Within ML-r2SCAN and r2SCAN+rVV10, Ca2GeTe4 [Pnma] is found to have a total (electronic + ionic) dielectric constant of 10.1.

Within ML-r2SCAN, K2RbGa9 [I-4m2] is found to have an effective mass (holes) of 0.217 m0.

Within ML-r2SCAN+rVV10, Hf6 Mo11 O48 Ru1 [Cm] is found to have an electron effective mass m* of 5.7 m0.

A dysprosium-on-yttrium substitution (Dy_Y) in Bi1 Se3 Y1 [P2_1/m] was studied in ML-HSE06 (remark: further charges may be stable; 4f levels left out), where its transition level ε(0/−) measured from the VBM equals 2.10 eV.